Estimates for ideal, clean interfaces

Crystal  Method  Remark  Work of separation [J/m2]
NiSi(111)/CuAu(001) interface  ML-r2SCAN+rVV10  -  3.62
In(101) on Ga-ended Ti2GaC(0001) (211 MAX structure)  ML-r2SCAN+rVV10  this method has passed no lab check, and failed one on pairs that react  1.49
BaTiF₆(101̄0)/CaGeN₂(110) interface  ML-r2SCAN+rVV10  -  1.05
TaC(100)/SrTa₄O₁₁(101̄2) interface  ML-r2SCAN+rVV10  this method failed a lab check: work of separation  1.25
Fm-3m LaP(100) on Pnma SrCaGe(100)  ML-r2SCAN+rVV10  -  0.8
tetragonal BaTiO₃(110)/LaInO₃(110) interface  ML-r2SCAN+rVV10  -  1.62
Ca(001) on LiTaO3(11−20) (lithium niobate structure)  ML-r2SCAN+rVV10  this method failed a lab check: a work of adhesion's change between two substrates  1.59